Estimated by a model fitted to DFT

surrogate r2SCAN+rVV10 gives the hexagonal WN(10$\bar{1}$0)/cubic SrO(100) interface (remark: this method failed a lab check: work of separation) an ideal work of separation of 0.78 J m-2. surrogate r2SCAN+rVV10 gives the tetragonal TaP(001)/rock-salt TbTe(100) interface an ideal work of separation of 2.34 J m-2. surrogate r2SCAN+rVV10 predicts that the tetragonal Sn(110)/orthorhombic CaAg(001) interface has an ideal work of separation of 1.71 J m-2. surrogate r2SCAN+rVV10 predicts that the cubic RuAl(100)/proustite Ag$_3$AsS$_3$(11$\bar{2}$0) interface (remark: this method failed a lab check: work of separation) has an ideal work of separation of 3.09 J m-2. surrogate r2SCAN+rVV10 predicts that Cmmm Ta5B6(010) on P4132 Nb3Al2C(100) has an ideal work of separation of 4.76 J m-2. surrogate r2SCAN+rVV10 gives the hexagonal Ti$_5$Si$_3$(10$\bar{1}$1)/trigonal CaCd$_2$P$_2$(0001) interface (remark: this method failed a lab check: work of separation) an ideal work of separation of 2.12 J m-2. surrogate r2SCAN+rVV10 predicts that Pm-3m YbIn(111) on P-3m1 CaMg2Sb2(10-11) (remark: this method failed a lab check: work of separation) has an ideal work of separation of 1.03 J m-2. surrogate r2SCAN+rVV10 predicts that the hexagonal LaGa$_2$(0001)/δ-Ni$_2$Si(100) interface has an ideal work of separation of 3.12 J m-2. surrogate r2SCAN+rVV10 gives the cubic ScPt$_3$(100)/cubic Ba$_3$SnO(110) interface an ideal work of separation of 1.58 J m-2. surrogate r2SCAN+rVV10 gives the monoclinic La$_2$Si$_2$O$_7$(011)/pyroxene-type BiGaO$_3$(001) interface an ideal work of separation of 0.76 J m-2. surrogate r2SCAN+rVV10 gives the cubic FeNi$_3$(100)/hexagonal GaN(10$\bar{1}$0) interface (remark: this method failed a lab check: work of separation) an ideal work of separation of 2.72 J m-2. surrogate r2SCAN+rVV10 gives R-3 Y6WO12(11-20) on Fm-3m SrS(100) an ideal work of separation of 0.88 J m-2. surrogate r2SCAN+rVV10 gives Sn(100) bonded to Sr-terminated SrZrO$_3$(101) (remark: this method failed a lab check: a work of adhesion's change between two substrates) an ideal work of separation of 0.79 J m-2. surrogate r2SCAN+rVV10 predicts that Cmcm YGe3(010) on P4132 Ta3Al2C(110) has an ideal work of separation of 3.01 J m-2. surrogate r2SCAN+rVV10 predicts that the monoclinic TiO(20$\bar{1}$)/SnSe(010) (Cmcm) interface (remark: this method failed a lab check: work of separation) has an ideal work of separation of 1.41 J m-2. surrogate r2SCAN+rVV10 gives Cu(001) on Si-ended RuSi(111) (caesium chloride structure) (remark: this method has passed no lab check, and failed one on pairs that react) an ideal work of separation of 3.25 J m-2.